Estimates for ideal, clean interfaces

Crystal  Method  Remark  Ideal work of separation [J/m^2]
film of trigonal SiTe2 (10-10) on cubic GaSb (110)  ML-r2SCAN+rVV10  this method failed a lab check: work of separation  0.46
film of hexagonal Co (0001) on trigonal HfTe2 (0001)  ML-r2SCAN+rVV10  -  0.88
film of cubic AgCl (100) on tetragonal ScVO4 (101)  ML-r2SCAN+rVV10  -  0.64
C2/m Ga4GeO8(001) on I-42d AgInSe2(110)  ML-r2SCAN+rVV10  -  0.75
film of orthorhombic Ni2Si (101) on cubic Pt (100)  ML-r2SCAN+rVV10  -  4.53
film of cubic Th (100) on trigonal SiTe2 (10-10)  ML-r2SCAN+rVV10  -  2.73
Pnma HfSi(110) on Fm-3m KF(100)  ML-r2SCAN+rVV10  this method failed a lab check: work of separation  0.66
R-3m PdCoO2(01-12) on Cmcm CaAg(001)  ML-r2SCAN+rVV10  -  2.22